According to ML-r2SCAN, V$_2$ZnAl$_2$C (space group No. 194) has a v$_m$ of 5.09 km/s.
At the ML-r²SCAN+U+rVV10 level, Rb$_6$Fe$_2$O$_5$ (space group No. 12) shows a v$_m$ of 1.92 km/s.
According to ML-r2SCAN, TiCu6Al6 (space group Fmm2) has a v$_m$ of 3.99 km/s.
At the ML-r²SCAN+rVV10 level, ordered ZnGeAs$_{1.5}$P$_{0.5}$ (space group No. 5) shows a v$_m$ of 3.37 km/s.
According to ML-r2SCAN, CaAu2Ge2 (space group I4/mmm) has a v$_m$ of 1.69 km/s.
At the ML-r2SCAN level, CsAu$_3$In$_4$ (space group No. 123) shows a v$_m$ of 1.44 km/s.
According to ML-r2SCAN, Rh$_2$ZnAl$_3$ (space group No. 44) has a v$_m$ of 3.81 km/s.
At the ML-r2SCAN level, SrMg$_5$Y$_2$ (space group No. 10) shows a v$_m$ of 2.91 km/s.